Estimated by a model fitted to DFT

hexagonal NbN(101̄0) on top of D019 Ti₃Al(202̄1) by ML-r2SCAN+rVV10 -> work of separation 4.21 J m⁻²
cementite-type Cr₃C(001) on top of tetragonal NbP(103) by ML-r2SCAN+rVV10 -> work of separation 4.79 J m⁻²
FeB-type ZrGe(001) on top of cubic MgAu(110) by ML-r2SCAN+rVV10 -> work of separation 1.8 J m⁻²
NaCl-type TbAs(100) on top of tetragonal AlGaAs₂(100) [zincblende (110)] by ML-r2SCAN+rVV10 (remark: this method failed a lab check: work of separation) -> work of separation 0.76 J m⁻²
cubic HfN(100) on top of hcp Er(0001) by ML-r2SCAN+rVV10 -> work of separation 2.47 J m⁻²
tetragonal MnIr(110) on top of cubic YH₂(110) by ML-r2SCAN+rVV10 -> work of separation 2.59 J m⁻²
face-centered cubic Ni(110) on top of cubic Ca(111) by ML-r2SCAN+rVV10 -> work of separation 3.14 J m⁻²
hexagonal NbSe₂(0001) on top of orthorhombic BiTi₈O₇(010) by ML-r2SCAN+rVV10 -> work of separation 1.33 J m⁻²
Re(0001) coating on Al-terminated V₂AlC(0001) by ML-r2SCAN+rVV10 (remark: this method has passed no lab check, and failed one on pairs that react) -> work of separation 4.32 J m⁻²
Pm-3m ScPd3(100) on P63/mmc Tl(0001) by ML-r2SCAN+rVV10 -> work of separation 2.25 J m⁻²
rutile-type RuO₂(100) on top of pyrite-type PdSb₂(110) by ML-r2SCAN+rVV10 -> work of separation 1.74 J m⁻²
monoclinic TaAs₂(101̄) on top of yellow TlI(001) by ML-r2SCAN+rVV10 (remark: this method failed a lab check: work of separation) -> work of separation 0.44 J m⁻²
hexagonal NiSb(101̄0) on top of cubic Laves phase MgCu₂(100) by ML-r2SCAN+rVV10 -> work of separation 2.13 J m⁻²
hexagonal YSi₂(101̄0) on top of trigonal MgBe₂N₂(101̄1) by ML-r2SCAN+rVV10 (remark: this method failed a lab check: work of separation) -> work of separation 0.69 J m⁻²
hexagonal LaZn₅(0001) on top of tetragonal CdAs₂(100) by ML-r2SCAN+rVV10 (remark: this method failed a lab check: work of separation) -> work of separation 1.48 J m⁻²
P4/mmm TiAl(110) on Pbca ZnSb(100) by ML-r2SCAN+rVV10 (remark: this method failed a lab check: work of separation) -> work of separation 1.69 J m⁻²
α-W(110) on top of cubic YZn(100) by ML-r2SCAN+rVV10 -> work of separation 3.83 J m⁻²
Pm-3m YMg(100) on Fm-3m CoSi2(111) by ML-r2SCAN+rVV10 -> work of separation 3.31 J m⁻²
CdI2-type PdTe₂(0001) on top of monoclinic ZrTe₃(001) by ML-r2SCAN+rVV10 -> work of separation 0.36 J m⁻²
cubic CoSi₂(110) on top of cubic BN(110) by ML-r2SCAN+rVV10 (remark: this method failed a lab check: work of separation) -> work of separation 1.39 J m⁻²
tetragonal CrO₂(100) on top of tetragonal ScPO₄(100) by ML-r2SCAN+rVV10 (remark: this method failed a lab check: work of separation) -> work of separation 0.68 J m⁻²
tetragonal CoPt(101) on top of wurtzite-stannite Cu₂ZnSiS₄(010) by ML-r2SCAN+rVV10 (remark: this method failed a lab check: work of separation) -> work of separation 1.13 J m⁻²
face-centered cubic Ag(110) on top of tetragonal PdHg(111) by ML-r2SCAN+rVV10 -> work of separation 2.35 J m⁻²
cubic LaSb(100) on top of cubic PtSn₂(110) by ML-r2SCAN+rVV10 -> work of separation 1.16 J m⁻²